# Output of a DFT surrogate for possibly hypothetical materials (not first-principles results)

P6/mmm SrPd5(0001) on P42/mnm SnO2(100); ML-r2SCAN+rVV10 (remark: this method failed a lab check); work of separation per unit area 1.68 J m⁻²
I-42d CuGaSe2(110) on Pnnm In4Se3(010); ML-r2SCAN+rVV10 (remark: this method failed a lab check); work of separation per unit area 0.33 J m⁻²
P63/mmc GaS(0001) on P63/mmc Li3P(0001); ML-r2SCAN+rVV10 (remark: this method failed a lab check); work of separation per unit area 0.33 J m⁻²
Cu (100)/CaAl4O7 (110) junction; ML-r2SCAN+rVV10 (remark: this method failed a lab check); work of separation per unit area 1.38 J m⁻²